Approximate values from a learned model for known or invented materials.

When Ni migration by the vacancy mechanism in Y2NiO4 (P4/ncc) (charge: 2, path: the easiest) is calculated with ML-HSE06 on a learned potential's paths, the barrier height for migration is 2.5 eV. We ran ML-HSE06 on a learned potential's paths on O migration by the vacancy mechanism in Sr2Cd3O5 (Cmmm) (charge: -2, path: the easiest) and found that its barrier height for migration is 0.9 eV. We ran ML-r2SCAN+rVV10 on a learned potential's paths on migration of the S vacancy in TiS2 (P-3m1) (ion charge: -2, path: the easiest) and found that its barrier height for migration is 1.1 eV. We ran ML-HSE06 on a learned potential's paths on migration of the Se vacancy in SrMg5Se6 (C2/m) (ion charge: -2, path: the easiest) and found that its barrier height for migration is 1.2 eV. We ran ML-r2SCAN on a learned potential's paths on Mg migration by the interstitial mechanism in Mg5Al4Ga2BPd3 (Pmm2) (path: the easiest) and found that its barrier height for migration is 0.4 eV. When migration of the O vacancy in La2O3 (P-4m2) (ion charge: -2, path: the easiest) is calculated with ML-HSE06 on a learned potential's paths, the barrier height for migration is 0.5 eV. When interstitial Cu (Cu_i) diffusion in HfZrCuSe4 (Imma) (path: the easiest) is calculated with ML-r2SCAN on a learned potential's paths, the barrier height for migration is 0.2 eV. We ran ML-HSE06 on a learned potential's paths on migration of the Zr vacancy in Zr2HfSe6 (P3_1) (ion charge: 2, path: the easiest) and found that its barrier height for migration is 1.5 eV. When migration of the Sb vacancy in GaIn3Sb4 (P-43m) (ion charge: -3, path: the easiest) is calculated with ML-r2SCAN+rVV10 on a learned potential's paths, the barrier height for migration is 1.6 eV. We ran ML-HSE06 on a learned potential's paths on interstitial O (O_i) diffusion in CuOF2 (C2/m) (ion charge: 2, path: the easiest) and found that its barrier height for migration is 0.6 eV. When migration of the Mg vacancy in MgBPS (R3m) (ion charge: 2, path: the easiest) is calculated with ML-r2SCAN+rVV10 on a learned potential's paths, the barrier height for migration is 0.8 eV. When migration of the Ru vacancy in RuAg3O4 (P-1) (ion charge: 2, path: the easiest) is calculated with ML-HSE06 on a learned potential's paths, the barrier height for migration is 1.8 eV. When migration of the O vacancy in SnO2 (P4_2/mnm) (path: the easiest) is calculated with ML-r2SCAN on a learned potential's paths, the barrier height for migration is 1.4 eV. We ran ML-r2SCAN+rVV10 on a learned potential's paths on Cd migration by the interstitial mechanism in Zr6CdIn2SnAs7 (Pmm2) (charge: 2, path: the easiest) and found that its barrier height for migration is 0.4 eV. We ran ML-HSE06 on a learned potential's paths on Sb migration by the vacancy mechanism in NaCaSb (Pnma) (path: the easiest) and found that its barrier height for migration is 1.5 eV. When migration of the Cs vacancy in CsB4O6 (P-3) (ion charge: 3, path: the easiest) is calculated with ML-HSE06 on a learned potential's paths, the barrier height for migration is 1.0 eV. When migration of the Fe vacancy in Rh3Fe7 (P6_3mc) (path: the easiest) is calculated with ML-r2SCAN on a learned potential's paths, the barrier height for migration is 0.6 eV. When interstitial Sr (Sr_i) diffusion in Sr5N3F (I4/mcm) (ion charge: 2, path: the easiest) is calculated with ML-HSE06 on a learned potential's paths, the barrier height for migration is 0.2 eV. When migration of the S vacancy in AlCoY3S7 (P6_3cm) (ion charge: -2, path: the easiest) is calculated with ML-r2SCAN on a learned potential's paths, the barrier height for migration is 1.0 eV. When migration of the Cs vacancy in Bi2YCs3 (Ibam) (ion charge: 1, path: the easiest) is calculated with ML-HSE06 on a learned potential's paths, the barrier height for migration is 0.3 eV. We ran ML-r2SCAN+rVV10 on a learned potential's paths on migration of the Al vacancy in Al2Cu2SeS3 (C2) (ion charge: 2, path: the easiest) and found that its barrier height for migration is 1.2 eV. We ran ML-r2SCAN+rVV10 on a learned potential's paths on interstitial Cr (Cr_i) diffusion in MnCr2As2 (C2/m) (path: the easiest) and found that its barrier height for migration is 0.8 eV. When Ni migration by the interstitial mechanism in DyNiAs2Pd3 (P3m1) (path: the easiest) is calculated with ML-r2SCAN on a learned potential's paths, the barrier height for migration is 0.6 eV. We ran ML-HSE06 on a learned potential's paths on Cr migration by the vacancy mechanism in CrFeO3 (Immm) (charge: 3, path: the easiest) and found that its barrier height for migration is 2.2 eV.